Estimates for ideal, clean interfaces

ML-predicted r2SCAN+rVV10 run on α-Ta(100)/cubic CoSi2(111) interface finished: W_sep = 4.47 J/m^2